Predictions of a model fitted to DFT (not first-principles results).

ML-r²SCAN run on orthorhombic TbTiO₃ (terbium titanium oxide) [Pnma], (0 0 1)-oriented surface (remark: 4f levels left out) finished: ionization potential = 2.96 eV
ML-r2SCAN+rVV10 with HSE06 band edges run on I-42d AgAlTe2(101) on I4/mcm Ba3SiO5(112) finished: valence offset (film less substrate) = -0.09 eV
ML-r2SCAN+rVV10 with HSE06 band edges run on I4/mmm CaO₂(001)/P3̄m1 La₂O₂S(0001) junction, fit 2 finished: valence offset (film less substrate) = -0.77 eV
ML-r2SCAN+U run on CdSr11Fe8O24 [Pmc21] finished: shear modulus = 56 GPa
ML-r²SCAN run on Zr₅Si₃–c-BN(110) interface finished: interface energy = 3.21 J/m²
ML-r2SCAN+rVV10 with HSE06 band edges run on Im-3m Nb(100) on Pnma BaCu2Se2(100) (remark: this method failed a lab check) finished: electron barrier = 0.75 eV
an ML model of a learned potential run on glassy 86.9SiO₂–4.7Y₂O₃–8.4SrO (mol%) finished: density = 2.62 g/cm³
ML-r2SCAN+rVV10 run on monoclinic Bi₃FeCl₃ (bismuth iron chloride) [P2₁/m] finished: predicted band gap = 0.15 eV
ML-r2SCAN+rVV10 with HSE06 band edges run on tetragonal AgCuZnSiTe₄ [I4̄], Al substitutional on Si (remark: further charges may be stable) finished: transition level above valence band (0/-1) = 0.03 eV
ML-r2SCAN+rVV10 run on Fm3̄m ScAs(100)/F4̄3m CuI(110) (remark: this method failed a lab check) finished: work of separation = 0.51 J/m²
ML-r²SCAN run on orthorhombic La₆Pd₅Pt intermetallic [Immm] finished: plasma frequency = 4.84 eV
ML-r2SCAN+rVV10 run on Im-3m Ta(110) on Fm-3m CaO(100) (remark: this method failed a lab check) finished: work of separation = 1.16 J/m²
ML-r²SCAN run on triclinic Na₃Al₃O₄(OH)₄ [P1̄] finished: mean electron mass = 0.49 electron masses
ML-r²SCAN run on Al₂O₃/crystalline HfMoC₂ interface (remark: a learned potential made the glass; this method failed a lab check) finished: effective work function = 3.92 eV
ML-r²SCAN run on B3PS3 [C2221] finished: shear modulus = 91 GPa
ML-r2SCAN+rVV10 with HSE06 band edges run on C2/c ZrMo₂O₈(001)/P3̄m1 Mg₃Sb₂(101̄1) junction finished: valence offset (film less substrate) = -4.31 eV
ML-r²SCAN run on monoclinic NaBiO₂ (sodium bismuth oxide) [Cc], temp. 300 K finished: isotopically pure lattice thermal conductivity = 2.16 W/(m K)
ML-r2SCAN+rVV10 with HSE06 band edges run on Pb(001) on NaF(001) finished: electron barrier = 4.11 eV
ML-r2SCANh run on tetragonal Ba₆Ti₃SnPtO₁₆ [I4̄2d] finished: electronic permittivity = 4.52
ML-PBE0 run on PbSiO4 [P6422] finished: static permittivity = 7.8
ML-r²SCAN run on orthorhombic Y₁₈Sb₂AuS₁₅ [Immm] finished: energy of formation = -2.10 eV per atom
ML-r²SCAN run on hexagonal Ag₂NiZn₃ intermetallic [P6₃/mmc], (101̄0)-oriented surface finished: work function = 4.38 eV
ML-r2SCAN with HSE06's shift run on glassy Si₅Ge₇₆S₁₉ (remark: a learned potential made the glass; this method failed a lab check) finished: predicted Tauc gap = 0.51 eV
ML-r2SCAN+rVV10 run on glassy As₄₉Sb₁₂Te₃₉ (remark: a learned potential made the glass) finished: formation energy = 0.11 eV/atom
ML-r²SCAN run on Mg in Ni at 750 K finished: free energy of segregation to grain boundaries = -0.55 eV
ML-r2SCAN+rVV10 run on Cr(110) on B-terminated MoB₂(0001) (remark: this method failed a lab check) finished: work of separation = 4.83 J/m²
ML-r2SCAN+rVV10 with HSE06 band edges run on Tl(0001) contact to monolayer HfS₂ (remark: this method failed a lab check) finished: electron barrier = 0.23 eV
ML-r2SCAN+rVV10 with HSE06 band edges run on P63/mmc PtSb(10-10) on I4/mmm Sr4As2O(001) (remark: this method failed a lab check) finished: electron barrier = 0.92 eV
ML-r²SCAN run on orthorhombic RbSbSiO₅ [Pna2₁] finished: predicted band gap = 3.66 eV
ML-r2SCAN+U run on C16H32O4 [R-3m], (10-14) surface finished: ionization potential = 5.97 eV
ML-HSE06 with spin–orbit coupling run on Ga₀.₆₂₅Al₀.₃₇₅N/In₀.₀₆₂₅Al₀.₈₁₂₅Ga₀.₁₂₅N heterojunction, strained to GaN (101̄0) (remark: this method failed a lab check) finished: electron barrier from the first layer into the second = 0.28 eV
ML-r²SCAN run on hexagonal SrP₂O₆ (strontium metaphosphate) [P6₃/mcm], (0001)-oriented surface finished: ionization potential = 4.01 eV